## SrAl2O4 (space group P21/m), F on O's site
ML-r2SCAN with HSE06 band edges results
remark: further charges may be stable
charge-state transition level (+1/0) referenced to the VBM: 5.95 eV

## RbAgCeF6 (space group P312), Ag on F's site
ML-HSE06 results
remark: further charges may be stable
charge-state transition level (+1/0) referenced to the VBM: 1.94 eV

## monoclinic Cd1 Cu2 S2 Se2 Sn1 (space group C2, monoclinic), point defect $\mathrm{Sb_{Sn}}$
ML-r2SCAN with HSE06 band edges results
remark: further charges may be stable
charge-state transition level (+1/0) referenced to the VBM: 0.65 eV

## orthorhombic B1 Hg2 Li1 S4 (space group Pmn2$_{1}$, orthorhombic), point defect $\mathrm{S_{B}}$
ML-r2SCAN with HSE06 band edges results
remark: further charges may be stable
charge-state transition level (+1/0) referenced to the VBM: 1.18 eV

## monoclinic B3 Eu1 Li1 S6 (space group Cc, monoclinic), point defect $\mathrm{Ti_{Eu}}$
ML-r2SCAN with HSE06 band edges results
remark: further charges may be stable
charge-state transition level (+1/0) referenced to the VBM: 1.29 eV

## monoclinic Ag3 Rb1 S2 (space group C2/m, monoclinic), point defect $\mathrm{Ca_{Rb}}$
ML-HSE06 results
remark: further charges may be stable
charge-state transition level (+1/0) referenced to the VBM: 1.11 eV

## CsSH (space group I4/m), S on Cs's site
ML-HSE06 results
remark: further charges may be stable
charge-state transition level (+1/0) referenced to the VBM: 1.44 eV

## GaAlF6 (space group R-3), Ir on Al's site
ML-HSE06 results
remark: further charges may be stable
charge-state transition level (+1/0) referenced to the VBM: 3.43 eV

## tetragonal Fe2 Nb1 O8 V1 (space group I4$_{1}$/amd, tetragonal), point defect $\mathrm{Fe_{V}}$
ML-r2SCAN with HSE06 band edges results
remark: further charges may be stable
charge-state transition level (+1/0) referenced to the VBM: 0.88 eV

## orthorhombic O4 Pb1 W1 (space group Pbcm, orthorhombic), point defect $\mathrm{Sc_{i}}$
ML-HSE06 results
remark: further charges may be stable
charge-state transition level (+1/0) referenced to the VBM: 3.27 eV

## monoclinic As2 O5 Sb6 Se15 (space group C2/m, monoclinic), point defect $\mathrm{O_{i}}$
ML-r2SCAN+rVV10 with HSE06 band edges results
remark: further charges may be stable
charge-state transition level (+1/0) referenced to the VBM: 0.32 eV

## BiInS3 (space group P21/m), P on S's site
ML-HSE06 results
remark: further charges may be stable
charge-state transition level (+1/0) referenced to the VBM: 0.67 eV